Q: What does ML-r²SCAN give for the (0001) face of Ca$_{9}$Sc$_{7}$AgRu$_{6}$ (R3m)?
A: The surface formation energy is 0.46 J/m².